Estimated by a model fitted to DFT

Crystal, Theory, Remark, Result
MgB2 (0001) [P6/mmm]/4H SiC (0001)A stack, ML-predicted r²SCAN+rVV10, this method failed a lab check: work of separation, separation work 4.83 J m⁻²
CdF2 (110) [Fm-3m]/Bi2Te2S (0001) [R-3m] stack, ML-predicted r²SCAN+rVV10, -, separation work 0.37 J m⁻²
Lu (0001) [P6_3/mmc]/Ca (100) [Fm-3m] stack, ML-predicted r²SCAN+rVV10, -, separation work 1.61 J m⁻²
Pbam Ru5Si3(110) on R-3m NaLuS2(10-14), ML-predicted r²SCAN+rVV10, this method failed a lab check: work of separation, separation work 1.82 J m⁻²
AgMg(110) on Ta-ended TaN(0001) (ε-TaN structure), ML-predicted r²SCAN+rVV10, "this method has passed no lab check, and failed one on pairs that react", ideal work of separation (W_sep) 3.62 J m⁻²
La (0001) [P6_3/mmc]/Ta3B2 (110) [P4/mbm] stack, ML-predicted r²SCAN+rVV10, -, separation work 3.28 J m⁻²
Pmmn Cu3Ge(001) on Fm-3m AgBr(111), ML-predicted r²SCAN+rVV10, this method failed a lab check: work of separation, separation work 0.97 J m⁻²
RuSb2 (101) [Pnnm]/BaZrO3 (100) [Pm-3m] stack, ML-predicted r²SCAN+rVV10, -, separation work 1 J m⁻²
BiPO4 (10-10) [P3_121]/HfS2 (0001) [P-3m1] stack, ML-predicted r²SCAN+rVV10, -, separation work 0.11 J m⁻²
ZnWO4 (010) [P2/c]/SiO2 (10-11) [P3_221] stack, ML-predicted r²SCAN+rVV10, -, separation work 1.64 J m⁻²
Pm-3m FeRh(110) on P63mc CdS(10-10), ML-predicted r²SCAN+rVV10, this method failed a lab check: work of separation, separation work 1.39 J m⁻²
YB12 (111) [Fm-3m]/Ge (111) [Fd-3m] stack, ML-predicted r²SCAN+rVV10, this method failed a lab check: work of separation, separation work 2.3 J m⁻²
HfW2 (111) [Fd-3m]/NaCl (100) [Fm-3m] stack, ML-predicted r²SCAN+rVV10, this method failed a lab check: work of separation, separation work 0.6 J m⁻²
Pm-3m ScPt(110) on C2/c Ta2O5(100), ML-predicted r²SCAN+rVV10, this method failed a lab check: work of separation, separation work 1.96 J m⁻²
Al2O3 (01-12) [R-3c]/KrF2 (101) [I4/mmm] stack, ML-predicted r²SCAN+rVV10, -, separation work 1.03 J m⁻²
Sc (0001)/Ru-terminated caesium chloride-type RuSi (111) interface, ML-predicted r²SCAN+rVV10, "this method has passed no lab check, and failed one on pairs that react", ideal work of separation (W_sep) 4.28 J m⁻²